# ML-estimated point of fusion of As1 Cl3 Fe3 O16 Ti6: 1362 K
"hexagonal Co1 Ga1 Sn1 (P6$_3$mc)","ML-estimated out-of-plane lattice constant","5.0 Å"